- TiAl4 [I4/m]: ML-DFT-r2SCAN ε2 at 1 eV excluding the intraband (Drude) term 45.9
- La6AgRh [I4/mmm]: ML-DFT-r2SCAN ε2 at 1 eV excluding the intraband (Drude) term 46.1
- YPt3B [P63/mmc]: ML-DFT-r2SCAN ε2 at 1 eV excluding the intraband (Drude) term 32.4
- Ni3FeAs4 [P6_3cm]: ML-DFT-r2SCAN ε2 at 1 eV excluding the intraband (Drude) term 39.3
- Hf3NbV2In2 [P4/mmm]: ML-DFT-r2SCAN ε2 at 1 eV excluding the intraband (Drude) term 28.3
- Ga3Rh2CuZn3 [P-62m]: ML-DFT-r2SCAN ε2 at 1 eV excluding the intraband (Drude) term 39.6
- Y8SnGe2SbPd26 [F-43m]: ML-DFT-r2SCAN ε2 at 1 eV excluding the intraband (Drude) term 35.0
- MgAg12Al3 [P4/mmm]: ML-DFT-r2SCAN ε2 at 1 eV excluding the intraband (Drude) term 9.9